Machine-learning estimates, not calculations

Hf(0001) on top of MoB(112) / ML-predicted r2SCAN+rVV10 (remark: this method has passed no lab check, and failed one on pairs that react) / work of separation 4.5 J/m^2
tetragonal Ti5Te4(100)/rhombohedral NdAlO3(11-20) / ML-predicted r2SCAN+rVV10 (remark: this method failed a lab check: work of separation) / work of separation 0.7 J/m^2
anti-ThCr2Si2-type La2BiO2(101)/orthorhombic CrB(010) / ML-predicted r2SCAN+rVV10 / work of separation 2 J/m^2
tetragonal CuAl2(110)/α-Al(110) / ML-predicted r2SCAN+rVV10 / work of separation 1.9 J/m^2
Pt(111) on C(111) (diamond structure) / ML-predicted r2SCAN+rVV10 (remark: this method failed its lab check) / work of separation 2.1 J/m^2
Bi(0001) on top of TeO2(101) / ML-predicted r2SCAN+rVV10 (remark: this method failed a lab check: a work of adhesion's change between two substrates) / work of separation 0.3 J/m^2
Fm-3m PtSn2(111) on P6/mmm YSi2(11-20) / ML-predicted r2SCAN+rVV10 / work of separation 1.1 J/m^2
CuAu-I-type MnPt(110)/hexagonal Ba4Ta2O9(0001) / ML-predicted r2SCAN+rVV10 (remark: this method failed a lab check: work of separation) / work of separation 0.6 J/m^2
cubic CoSi(110)/cubic CoGa(110) / ML-predicted r2SCAN+rVV10 / work of separation 2.9 J/m^2
tetragonal CuAl2(101)/face-centered cubic Pb(110) / ML-predicted r2SCAN+rVV10 / work of separation 1.3 J/m^2
L21 Co2FeSi(111)/ε-GaSe(0001) / ML-predicted r2SCAN+rVV10 (remark: this method failed a lab check: work of separation) / work of separation 1.1 J/m^2
orthorhombic InOF(011)/cubic BeS(100) / ML-predicted r2SCAN+rVV10 / work of separation 2.1 J/m^2
cubic La(100)/monoclinic NbAs2(20-1) / ML-predicted r2SCAN+rVV10 / work of separation 2.9 J/m^2
hexagonal Co(0001)/chalcopyrite-type CuPN2(110) / ML-predicted r2SCAN+rVV10 (remark: this method failed a lab check: work of separation) / work of separation 2.5 J/m^2
Pnma Ni2Ge(001) on P-6m2 WC(10-10) / ML-predicted r2SCAN+rVV10 / work of separation 4.3 J/m^2
P63/mmc Pm(0001) on P63/mmc K3P(10-10) / ML-predicted r2SCAN+rVV10 (remark: this method failed a lab check: work of separation) / work of separation 0.7 J/m^2
Au(001) on top of TiSi-terminated Ti5Si3(0001) / ML-predicted r2SCAN+rVV10 (remark: this method has passed no lab check, and failed one on pairs that react) / work of separation 2.8 J/m^2
monoclinic Nb6C5(11-1)/hexagonal Ti2AlC(0001) / ML-predicted r2SCAN+rVV10 / work of separation 4.1 J/m^2
P6/mmm ScB2(0001) on P-3m1 Ac2O3(0001) / ML-predicted r2SCAN+rVV10 (remark: this method failed a lab check: work of separation) / work of separation 2.1 J/m^2
orthorhombic ScGe(001)/tetragonal NbPd3(001) / ML-predicted r2SCAN+rVV10 / work of separation 3.4 J/m^2
cubic SnF3(110)/cubic ZnTe(110) / ML-predicted r2SCAN+rVV10 / work of separation 0.3 J/m^2
Rh(111) on top of Nb-terminated Nb2AlC(0001) / ML-predicted r2SCAN+rVV10 (remark: this method has passed no lab check, and failed one on pairs that react) / work of separation 6.1 J/m^2
rhombohedral InF3(10-14)/monoclinic SrBi2O4(100) / ML-predicted r2SCAN+rVV10 / work of separation 0.4 J/m^2
Mg(0001) on top of IrO2(110) / ML-predicted r2SCAN+rVV10 (remark: this method has passed no lab check, and failed one on pairs that react) / work of separation 3.6 J/m^2